Surrogate-model predictions

| compound | space group | case | method | result |
|---|---|---|---|---|
| monoclinic HfO2 | - | Cu interstitial immediately neighbouring the Mn_i defect | estimated HSE06 | energy gain upon Cu_i(+1) + Mn_i(+2) → Cu_i–Mn_i(+3) -0.03 eV |
| crystalline InGaZnO4, with Ga and Zn ordered in rows | - | F on O's site next to Na on Zn's site | ML-HSE06 | fixed-charge binding energy (q = 0) 0.74 eV |
| theta-Al2O3 | - | single Cl interstitial in the first coordination shell of the As-on-O substitution | ML-HSE06 | fixed-charge binding energy for As_O(+2) + Cl_i(+1) → As_O–Cl_i(+3) 0.56 eV |
| silicon | - | interstitial Cu next to interstitial O | surrogate HSE06 | binding energy (positive if they attract) (between neutral defects) 0.24 eV |
| 4H-SiC | P63mc | Cl_C-Sn_C pair | ML-HSE06 | binding energy of the complex formed via Cl_C(0) + Sn_C(0) → Cl_C–Sn_C(0) 0.17 eV |
| HfZrO4 | Pc | complex of an Y atom occupying a Zr site and Zn in place of one Zr atom, an ordered alloy | estimated HSE06 | binding energy for Y_Zr(0) + Zn_Zr(+1) → Y_Zr–Zn_Zr(+1) 0.86 eV |
| w-AlN | - | Nb on Al's site next to a vacancy of N | estimated HSE06 | complex binding energy for total charge -1 3.17 eV |